Nb$_2$TaCsO$_8$ [Pnma, No. 62] was studied in ML-DFT-HSE06, where its predicted bandgap energy equals 4.7 eV.
Within an ML model of a learned potential, a-Al$_{0.63}$Si$_{0.37}$O$_{0.842}$N$_{0.562}$ is found to have a mass per unit volume of 2.9 g/cm^3.
Cu$_2$VSe$_5$Na [P2$_1$2$_1$2$_1$, No. 19] was studied in ML-DFT-r2SCAN, where its effective mass of holes equals 2.4 m₀.
Within ML-DFT-HSE06, N at the P position ($\mathrm{N_{P}}$) in Sn$_2$Be$_2$As$_3$P [C2, No. 5] (remark: further charges may be stable) is found to have a (0/-) defect level above the top of the valence band of 1.0 eV.
Within ML-BEEF-vdW, on RPBE's structures, a (0001)-oriented surface of MgPt$_2$Ni$_2$Ti$_3$Ge$_4$ [R3m, No. 160] is found to have a ΔE$_{ads}$ of S* (DFT, BEEF-vdW) of -1.5 eV.
Within ML-r2SCAN+rVV10, GeNbSbO$_5$ [P$\bar{1}$, No. 2] is found to have a ΔH$_f$ of -2.0 eV/atom.
InMn$_2$AgSe$_4$ [I$\bar{4}$2m, No. 121] was studied in ML-r2SCAN+rVV10 (remark: without LO-TO splitting), where its highest-frequency Γ mode without LO–TO splitting equals 226 cm-1.
Within ML-r2SCAN+rVV10, a-Ge$_{20}$As$_{14}$S$_{66}$ (at.%) (remark: a learned potential made the glass) is found to have an E$_{form}$ of -0.2 eV/atom.
Within ML-r2SCAN+rVV10 with HSE06 band edges, a TaN(11$\bar{2}$0) (P$\bar{6}$m2) contact to CaSnF$_6$(01$\bar{1}$2) (remark: this method failed a lab check) is found to have a Schottky barrier Φ$_n$ of 0.8 eV.
Within ML-r2SCAN+rVV10, Pb$_4$As$_2$O [R$\bar{3}$m, No. 166] is found to have a rigidity modulus of 20 GPa.
Bi2WO6 [Pca21] (at 300 K) was studied in ML-DFT-r2SCAN, where its phonon thermal conductivity of the isotopically pure crystal equals 1.9 W/(m K).
Within ML-DFT-r2SCAN, a dilute Ag solute in Hf [P6/mmm] is found to have an enthalpy of solution from the pure element of 0.5 eV.
Within ML-DFT-r2SCAN, a-(WO$_3$)$_{0.726}$(Bi$_2$O$_3$)$_{0.274}$ (remark: a learned potential made the glass) is found to have a static relative permittivity ε$_r$ of 17.
A (1 0 1)-oriented surface of Nb2Cu8RuRhO16 [P-1, #2] was studied in ML-DFT-r2SCAN, where its E$_{vac}$ − E$_{VBM}$ equals 5.2 eV.
Within ML-DFT-r2SCAN, Fe$_6$Mn$_5$Hf$_2$As$_4$ [R$\bar{3}$m, No. 166] is found to have a predicted bandgap energy of 0.0 eV.
VCoSi on an InGaP$_2$(001) substrate was studied in ML-DFT-r2SCAN, where its interfacial energy equals 1.3 J/m².
Ti$_3$ZrHf$_4$Se$_{16}$ [P3, No. 143] (at 300 K) was studied in ML-DFT-r2SCAN, where its phonon thermal conductivity of the isotopically pure crystal equals 4 W/(m K).
Pt(001) in contact with FeSi-type RhSi(001) was studied in ML-r2SCAN+rVV10 (remark: this method failed a lab check), where its work of separation (WoS) equals 4.2 J/m².
Within ML-r2SCAN with HSE06's shift, amorphous Bi68Al27As5 oxide (remark: a learned potential made the glass; this method failed a lab check) is found to have a predicted Tauc band gap of 3.4 eV.
Within ML-r2SCAN+rVV10, Ni(111) on TeO2(101) (paratellurite structure) (remark: this method failed a lab check) is found to have a work of separation (WoS) of 1.2 J/m².
Within ML-DFT-r2SCAN, NiDyB$_4$ [Cmmm, No. 65] is found to have a ΔH$_f$ of -0.6 eV/atom.
a-Si$_{0.67}$Sr$_{0.33}$O$_{1.501}$N$_{0.113}$ was studied in ML-DFT-r2SCAN (remark: a learned potential made the glass), where its static relative permittivity ε$_r$ equals 8.
The (010) surface of SmHg2Bi2 [Cmcm] was studied in ML-DFT-r2SCAN, where its work function equals 4.1 eV.
Within ML-HSE06 with spin-orbit coupling where it matters, averaged at 300 K, over all directions, Nd$_3$Si$_2$As$_4$ [C2/c, No. 15] is found to have an average effective mass of holes with the HSE06 hybrid functional of 0.7 m₀.
Within ML-r2SCAN+rVV10 with HSE06 band edges, KBr(100) on top of LaFeO$_3$(100) is found to have a barrier height for holes going from KBr to LaFeO$_3$ of -0.6 eV.
Within ML-DFT-r2SCAN, a dilute solid solution of manganese in fcc Pd is found to have an enthalpy of solution from the pure element of -1.6 eV.
bilayer CdAsS3 was studied in ML-r2SCAN+rVV10 (remark: this method failed a lab check), where its interlayer separation energy equals 0.25 J/m².
Mo$_2$LaRbO$_8$ [R$\bar{3}$m, No. 166] was studied in ML-DFT-r2SCAN, where its ΔH$_f$ equals -2.6 eV/atom.
F at the S position ($\mathrm{F_{S}}$) in InAgTeS [Cc, No. 9] was studied in ML-DFT-HSE06 (remark: further charges may be stable), where its (+/0) defect level above the top of the valence band equals 1.1 eV.
Within ML-r2SCAN+rVV10 with HSE06 band edges, the As(01$\bar{1}$2)/monolayer SnSe contact (remark: this method failed a lab check) is found to have a Schottky barrier Φ$_n$ of 1.0 eV.
the As(0001)/monolayer GaS contact was studied in ML-r2SCAN+rVV10, where its unrelaxed W$_{sep}$ equals 0.2 J/m².
Within ML-r2SCAN+rVV10, amorphous Si34B32La28Zr6 oxynitride with 40% N (remark: a learned potential made the glass) is found to have an E of 88 GPa.